Within ML-r²SCAN+D3, amorphous germanium-silicon-tellurium-selenium (13 at.% Ge, 17 at.% Si, 33 at.% Te and 37 at.% Se) (remark: a learned potential made the glass) is found to have a formation energy of -0.1 eV/atom.
Within ML-r2SCAN, the (10-10) surface plane of calcium molybdenum oxide CaMo₃O₆ [P-62m] is found to have a surface energy of 1.4 J/m².
As and Nb on each other's sites in Sc2NbO4(AsO4) [I-4m2] (charge: 0) was studied in ML-r2SCAN, where its energy to exchange two nearby atoms equals 0.7 eV.
Within ML-r²SCAN with hybrid band edges, the GaN–a-Zr₀.₆Ge₀.₄O₂ interface (remark: a learned potential made the glass; this method failed a lab check) is found to have an electron barrier of 1.6 eV.
the O-terminated diamond(111)–YPb₂ interface was studied in ML-r²SCAN with HSE06 band edges (remark: this method failed a lab check), where its electron barrier equals 4.4 eV.
Within ML-r2SCAN, NpPtSb [F-43m] is found to have an energy of formation of -1.0 eV per atom.
the barium zinc selenide Ba₅Zn₄Se₉ [P2] was studied in ML-r²SCAN+rVV10, where its shear modulus equals 21 GPa.
Substitutional aluminum on the zinc site (AlZn) in cadmium zinc telluride Cd₂ZnTe₃ [Cc] was studied in ML-HSE06 (remark: further charges may be stable), where its transition level above valence band (+1/0) equals 1.8 eV.